Tl2Ag2ThS4 (space group No. 12), thorium–sulfur anti-site defect pair, charge: 0 | ML-r²SCAN | energy to exchange two nearby atoms: 6.97 eV
In6MoO12 (space group No. 148), indium–molybdenum anti-site defect pair, charge: 0 | ML-r²SCAN | energy to exchange two nearby atoms: 1.06 eV
K4MgP2 (space group No. 157), potassium–phosphorus anti-site defect pair, charge: 0 | ML-r²SCAN | energy to exchange two nearby atoms: 2.48 eV
YNWO6 (space group No. 163), nitrogen–tungsten anti-site defect pair, charge: 0 | ML-r2SCAN+U | energy to exchange two nearby atoms: 5.20 eV
MgHgTe2 (space group R3m), Hg and Mg on each other's sites, charge: 0 | ML-r2SCAN+rVV10 | energy to exchange two nearby atoms: -0.04 eV
Zr3MnSb2 (space group No. 72), manganese–zirconium anti-site defect pair, charge: 0 | ML-r2SCAN+rVV10 | energy to exchange two nearby atoms: 1.45 eV
AlCo10Ni14Rh3 (space group No. 71), cobalt–rhodium anti-site defect pair, charge: 0 | ML-r²SCAN | energy to exchange two nearby atoms: -0.19 eV
Sn3O5 (space group No. 15), tin–oxygen anti-site defect pair, charge: 0 | ML-r²SCAN | energy to exchange two nearby atoms: 7.37 eV